Estimated by a model fitted to DFT

surrogate r2SCAN+rVV10 gives hexagonal Zn(10-10) on orthorhombic BaI2(101) (remark: this method failed a lab check: work of separation) a work of separation of 0.27 J m-2. surrogate r2SCAN+rVV10 predicts that rhombohedral LiPb(10-11) on cubic Mo3Si(110) has a work of separation of 2.61 J m-2. surrogate r2SCAN+rVV10 predicts that bct In(110) on tetragonal Y2Ge2O7(001) (remark: this method failed a lab check: work of separation) has a work of separation of 0.73 J m-2. surrogate r2SCAN+rVV10 predicts that trigonal TiSe2(0001) on monoclinic TaSb2(10-1) has a work of separation of 0.37 J m-2. surrogate r2SCAN+rVV10 gives P63/mmc Ti2AlC(0001) on P-6m2 MoP(10-10) a work of separation of 4.7 J m-2. surrogate r2SCAN+rVV10 predicts that face-centered cubic Pt(111) on cubic LaNi2(110) has a work of separation of 4.17 J m-2. surrogate r2SCAN+rVV10 predicts that monoclinic Ta2Se3(10-1) on cubic Si(111) (remark: this method failed a lab check: work of separation) has a work of separation of 1.15 J m-2. surrogate r2SCAN+rVV10 gives hexagonal MnSb(10-10) on cubic Mg3P2(110) (remark: this method failed a lab check: work of separation) a work of separation of 1.28 J m-2. surrogate r2SCAN+rVV10 gives cubic CdTe(110) on scheelite HfGeO4(001) a work of separation of 0.28 J m-2. surrogate r2SCAN+rVV10 gives cubic V3Sn(111) on rhombohedral KErS2(0001) (remark: this method failed a lab check: work of separation) a work of separation of 0.43 J m-2. surrogate r2SCAN+rVV10 gives orthorhombic La3TaO7(100) on α-NdB3O6(10-1) a work of separation of 1.04 J m-2. surrogate r2SCAN+rVV10 predicts that cubic Co2MnSi(111) on hexagonal WSe2(0001) (remark: this method failed a lab check: work of separation) has a work of separation of 1.08 J m-2. surrogate r2SCAN+rVV10 gives tetragonal NbPd3(101) on B2 NdCd(111) a work of separation of 3.37 J m-2. surrogate r2SCAN+rVV10 predicts that B2 SmRh(110) on orthorhombic AlGaN2(100) [wurtzite (11-20)] (remark: this method failed a lab check: work of separation) has a work of separation of 2.3 J m-2. surrogate r2SCAN+rVV10 predicts that cubic ZrOS(110) on cubic ZnSe(110) has a work of separation of 1.09 J m-2. surrogate r2SCAN+rVV10 predicts that W(110) on Ga-terminated Ti2GaC(0001) (211 MAX structure) (remark: this method has passed no lab check, and failed one on pairs that react) has a work of separation of 4.51 J m-2. surrogate r2SCAN+rVV10 gives Cu3Au(111) on VSi-terminated V3Si(001) (A15 structure) (remark: this method has passed no lab check, and failed one on pairs that react) a work of separation of 3.51 J m-2. surrogate r2SCAN+rVV10 predicts that trigonal Sc2C(0001) on cubic LuMg(110) has a work of separation of 2.18 J m-2. surrogate r2SCAN+rVV10 predicts that cubic YPt3(111) on monoclinic ScAl3N4(010) [wurtzite (11-20)] (remark: this method failed a lab check: work of separation) has a work of separation of 2.14 J m-2. surrogate r2SCAN+rVV10 gives Cd(0001) on Mo2N(100) (anti-anatase structure) (remark: this method has passed no lab check, and failed one on pairs that react) a work of separation of 1.84 J m-2. surrogate r2SCAN+rVV10 predicts that rhombohedral InSe(0001) on antifluorite Na2O(110) has a work of separation of 0.28 J m-2. surrogate r2SCAN+rVV10 gives cubic MgPd(100) on hexagonal ZnO(10-10) (remark: this method failed a lab check: work of separation) a work of separation of 1.8 J m-2. surrogate r2SCAN+rVV10 predicts that P4/mbm V3B2(110) on F-43m BeS(110) (remark: this method failed a lab check: work of separation) has a work of separation of 2.45 J m-2. surrogate r2SCAN+rVV10 gives antifluorite Na2O(110) on orthorhombic LaGaO3(001) a work of separation of 1.68 J m-2.